Learned estimates of DFT results for possibly hypothetical materials

[ML-HSE06] Mg₅CdS₆ (space group C2/m, no. 12), (401̄) facet, from the bulk band edges: ionization energy = 5.81 eV
[ML-r2SCAN] a-SiO₂–crystalline Ta₃ZrN₄ interface (remark: a learned potential made the glass; this method failed a lab check): effective work function = 4.61 eV
[ML-r2SCAN+rVV10] Ba8Mn4O13 (space group C2): shear modulus = 45.8 GPa
[ML-r2SCAN with hybrid band edges] film of a-Ta₀.₉Pr₀.₁O₂.₄ on 4H-SiC (remark: a learned potential made the glass; this method failed a lab check; 4f levels left out): electron barrier = 0.36 eV
[ML-r2SCAN] Th2SiC (space group I-42d): phonon-limited resistivity at 300 K = 101 μΩ cm
[ML-r2SCAN] CsCd4HgAs5 (space group P21/m): static dielectric constant = 21.2
[ML-GW (G0W0@r2SCAN)] thorium(IV) silicate (ThSiO₄) (space group I4₁/a, no. 88): predicted band gap = 7.74 eV
[ML-r2SCAN] CaAu6Li6 (space group P-42m): plasma frequency = 4.85 eV
[ML-r2SCAN+rVV10] Y9Al2InP3 (space group Pnma): bulk modulus = 70 GPa
[ML-r2SCAN] Pt on CdS(10-10): interface energy = 0.89 J/m²
[ML-r2SCAN] Al₃Cd₂GaSi₄O₁₆ (space group P1̄, no. 2): electronic permittivity by r2SCAN = 2.94
[ML-r2SCAN and r2SCAN+rVV10] BaRaSr₆Sb₄O₂ (space group C2/c, no. 15): static dielectric constant = 18.4
[ML-r2SCAN+U] ZnCo₃Fe₇GeO₁₆ (space group P1, no. 1): bulk modulus = 183 GPa
[ML-r2SCAN with HSE06 band edges] YSc₃O₆ (space group Ia3̄, no. 206), substitutional Mg impurity at the Sc site, in the growth that favours it most (remark: further charges may be stable): formation energy with Fermi level in mid gap = 0.06 eV
[ML-r2SCAN] Mo with Cr in solid solution (650 K): free energy of segregation to grain boundaries = -0.39 eV
[ML-r2SCAN] Zn2Co5Te12Rh6 (space group R-3m): plasma frequency = 1.53 eV
[ML-r2SCAN] a-HfO₂–largely disordered MoNi interface (remark: a learned potential made the glass): unrelaxed work of separation = 2.82 J/m²
[ML-r2SCAN+rVV10] amorphous Ge31S26Sb18Te25 (remark: a learned potential made the glass): density = 4.85 g/cm³
[ML-HSE06 + SOC] Al₀.₁₂₅Ga₀.₈₇₅As₀.₈₁₂₅P₀.₁₈₇₅/Al₀.₅Ga₀.₅As₀.₂₅P₀.₇₅ interface grown on Al₀.₈₁₂₅Ga₀.₁₈₇₅P(001) (remark: this method failed a lab check): hole barrier from the first layer into the second = 0.62 eV
[ML-r2SCAN with HSE06 band edges] MoNi3 on AlGaN2(0001) (remark: this method failed a lab check): electron barrier = 1.80 eV
[ML-r2SCAN+rVV10] C₂H₅IN₆CdS (space group P2₁/c, no. 14): electron effective mass = 2.67 electron masses
[ML-r2SCAN] Sr6Hf3Pt3Au3N2 (space group P222), neutral Au vacancy, Au-rich: formation energy = 2.00 eV
[ML-r2SCAN] strontium sulphate (SrSO₄) (space group F4̄3m, no. 216), (100) facet: ionization energy = 7.12 eV
[ML-r2SCAN+rVV10] HfMnTe₃ in bilayer form (remark: this method failed a lab check): work of separation = 0.301 J/m²